Rough figures, taken from calculations and perturbed at random

1. silicon, In–Au defect pair (In(Si)–Au(Si)): approximate HSE06 binding energy (positive if they attract) (Au_Si(-1) + In_Si(-1) → Au_Si–In_Si(-2)) 0.45 eV
2. α-quartz silica (space group P3221, no. 154), Sn–Hf defect pair (Sn(Si)–Hf(Si)): approximate HSE06 binding energy (positive if they attract) (between neutral defects) 0 eV
3. 4H-silicon carbide (space group P63mc, no. 186), vacancy–Mg defect pair (V(Si)–Mg(Si)): approximate HSE06 (remark: Mg_Si–v_Si(-2) can rearrange into a lower defect; Mg_Si–v_Si can rearrange into a lower defect; v_Si can rearrange into a lower defect) binding energy (positive if they attract) (Mg_Si(-2) + v_Si(0) → Mg_Si–v_Si(-2)) -0.23 eV
4. aluminum nitride, Ga–Ca defect pair (Ga(Al)–Ca(Al)): approximate HSE06 binding energy (positive if they attract) (Ca_Al(+1) + Ga_Al(0) → Ca_Al–Ga_Al(+1)) -0.02 eV
5. m-hafnium oxide, Cu–In defect pair (Cu(i)–In(Hf)): approximate HSE06 binding energy (positive if they attract) (In_Hf(-1) + Cu_i(+2) → In_Hf–Cu_i(+1)) 0.92 eV
6. indium phosphide, Se–Be defect pair (Se(P)–Be(In)): approximate HSE06 binding energy (positive if they attract) (between neutral defects) 2.05 eV
7. CuAu-I ordered InGaAs2 (space group P-4m2), Si on In's site next to interstitial H, an ordered alloy: approximate HSE06 binding energy (positive if they attract) (Fermi level at the conduction band's bottom) 0.7 eV
8. tetragonal strontium titanate, vacancy–Nb defect pair (V(O)–Nb(Ti)): approximate HSE06 (remark: sensitive to the host's soft mode; the perfect host can distort, which the reference lacks) binding energy (positive if they attract) (between neutral defects) -0.42 eV
9. ordered Hf0.5Zr0.5O2 (space group Pc, no. 7), H–La defect pair (H(i)–La(Hf)), an ordered alloy: approximate HSE06 binding energy (positive if they attract) (La_Hf(0) + H_i(+1) → La_Hf–H_i(+1)) 0.39 eV
10. monoclinic zirconia, Y–Sc defect pair (Y(Zr)–Sc(Zr)): approximate HSE06 binding energy (positive if they attract) (Sc_Zr(-1) + Y_Zr(-1) → Sc_Zr–Y_Zr(-2)) -0.26 eV
11. IGZO (space group P2/m, no. 10), N–Li defect pair (N(O)–Li(Zn)), an ordered alloy: approximate HSE06 binding energy (positive if they attract) (between neutral defects) 0.09 eV
12. quartz-type germanium dioxide, Si–Al defect pair (Si(Ge)–Al(Ge)): approximate HSE06 binding energy (positive if they attract) (Al_Ge(-1) + Si_Ge(0) → Al_Ge–Si_Ge(-1)) 0.29 eV
13. cubic scandium oxide, Zr–N defect pair (Zr(Sc)–N(O)): approximate HSE06 binding energy (positive if they attract) (N_O(+1) + Zr_Sc(+1) → N_O–Zr_Sc(+2)) -0.36 eV
14. α-Al2O3 (space group R-3c), F on O's site next to Zn on Al's site: approximate HSE06 binding energy (positive if they attract) (F_O(-1) + Zn_Al(-1) → F_O–Zn_Al(-2)) 1.36 eV
15. gallium nitride, Cd–As defect pair (Cd(Ga)–As(N)): approximate HSE06 (remark: As_N–Cd_Ga can rearrange into a lower defect) binding energy (positive if they attract) (As_N(0) + Cd_Ga(-1) → As_N–Cd_Ga(-1)) -0.12 eV
16. zinc oxide, Mg–Ag defect pair (Mg(Zn)–Ag(Zn)): approximate HSE06 binding energy (positive if they attract) (between neutral defects) -0.24 eV
17. 2H-molybdenum disulfide (space group P63/mmc, no. 194), H–H defect pair (H(i)–H(i)): approximate HSE06 binding energy (positive if they attract) (Fermi level at the valence band's top) -0.04 eV
18. β-gallium oxide, Ti–In defect pair (Ti(Ga)–In(Ga)): approximate HSE06 binding energy (positive if they attract) (Fermi level at mid-gap) -0.28 eV